Task: estimate the ML-DFT-r2SCAN result for Sc5MgNi6 (space group Immm).
Answer: bandwidth of hyperbolic dispersion 0.00 eV

Task: estimate the ML-DFT-r2SCAN result for Ta4V13Rh5 (space group P4/mmm).
Answer: bandwidth of hyperbolic dispersion 0.00 eV